## hexagonal Ho3Tl4CrGa2 in P-6m2, No. 187
ML-DFT (r2SCAN) results
spectral width of the hyperbolic regime: 0.000 eV

## V6Rh5Pd in Pm
ML-DFT (r2SCAN) results
spectral width of the hyperbolic regime: 0.000 eV

## hexagonal Sc6NiMg2 in P-62m, No. 189
ML-DFT (r2SCAN) results
spectral width of the hyperbolic regime: 0.000 eV

## Ca2RhSn8 in P4/mmm
ML-DFT (r2SCAN) results
spectral width of the hyperbolic regime: 0.000 eV

## tetragonal YHfTi2Si2 in P4/nmm, No. 129
ML-DFT (r2SCAN) results
spectral width of the hyperbolic regime: 0.000 eV

## tetragonal Ba5IrS4 in I4/mmm, No. 139
ML-r2SCAN+rVV10 results
spectral width of the hyperbolic regime: 0.419 eV

## hexagonal TiNi6Si6 in P6/mmm, No. 191
ML-DFT (r2SCAN) results
spectral width of the hyperbolic regime: 0.000 eV

## hexagonal La3Sn3Pt2In in P-62m, No. 189
ML-DFT (r2SCAN) results
spectral width of the hyperbolic regime: 0.000 eV

## orthorhombic BaScRh2Cu in Imm2, No. 44
ML-DFT (r2SCAN) results
spectral width of the hyperbolic regime: 0.000 eV

## hexagonal Sc6CuP2 in P-62m, No. 189
ML-r2SCAN+rVV10 results
spectral width of the hyperbolic regime: 0.000 eV

## La2Li4AgAs3 in P-4m2
ML-DFT (r2SCAN) results
spectral width of the hyperbolic regime: 0.036 eV

## tetragonal Gd2Ni4Ir3Ga in P-4m2, No. 115
ML-DFT (r2SCAN) results
spectral width of the hyperbolic regime: 0.000 eV

## monoclinic Au2Zn8Bi in C2/m, No. 12
ML-DFT (r2SCAN) results
spectral width of the hyperbolic regime: 0.000 eV

## tetragonal MgPt2GaAs in P4/nmm, No. 129
ML-DFT (r2SCAN) results
spectral width of the hyperbolic regime: 0.000 eV

## rhombohedral Ti5CTe2Cl2 in R-3m, No. 166
ML-DFT (r2SCAN) results
spectral width of the hyperbolic regime: 0.000 eV

## tetragonal TmPt2B2C in I4/mmm, No. 139
ML-DFT (r2SCAN) results
spectral width of the hyperbolic regime: 0.000 eV

## ScHf3Ni2 in Pmc21
ML-DFT (r2SCAN) results
spectral width of the hyperbolic regime: 0.000 eV

## monoclinic YMgScHgBi2 in Cm, No. 8
ML-DFT (r2SCAN) results
spectral width of the hyperbolic regime: 0.000 eV

## hexagonal ordered Hf2In0.5Al0.5N in P-6m2, No. 187
ML-DFT (r2SCAN) results
spectral width of the hyperbolic regime: 0.000 eV

## monoclinic La4InTe2S in P2/m, No. 10
ML-r2SCAN+rVV10 results
spectral width of the hyperbolic regime: 0.000 eV

## Sr2Pd3AgSn4 in P-4m2
ML-DFT (r2SCAN) results
spectral width of the hyperbolic regime: 0.000 eV

## Pd2MgNi2 in P4/m
ML-DFT (r2SCAN) results
spectral width of the hyperbolic regime: 0.000 eV

## tetragonal LaIrNi2B in P4/mmm, No. 123
ML-DFT (r2SCAN) results
spectral width of the hyperbolic regime: 0.000 eV

## SrIrPdSc2 in P4/nmm
ML-DFT (r2SCAN) results
spectral width of the hyperbolic regime: 0.000 eV

## trigonal SrAl3Ge2 in P-3m1, No. 164
ML-DFT (r2SCAN) results
spectral width of the hyperbolic regime: 0.001 eV

## SrIr2Sn2 in P4/nmm
ML-DFT (r2SCAN) results
spectral width of the hyperbolic regime: 0.000 eV

## orthorhombic Ru4RhPt in Pmmm, No. 47
ML-DFT (r2SCAN) results
spectral width of the hyperbolic regime: 0.000 eV

## tetragonal ordered PdIn0.5Al0.5 in P4/mmm, No. 123
ML-DFT (r2SCAN) results
spectral width of the hyperbolic regime: 0.000 eV

## Zn2TaIr3 in Immm
ML-DFT (r2SCAN) results
spectral width of the hyperbolic regime: 0.000 eV

## monoclinic LaRhGa2 in P2_1/m, No. 11
ML-DFT (r2SCAN) results
spectral width of the hyperbolic regime: 0.000 eV

## orthorhombic La2RhGa3 in Fmmm, No. 69
ML-DFT (r2SCAN) results
spectral width of the hyperbolic regime: 0.000 eV

## GeAuSnSb in Cmcm
ML-r2SCAN+rVV10 results
spectral width of the hyperbolic regime: 0.000 eV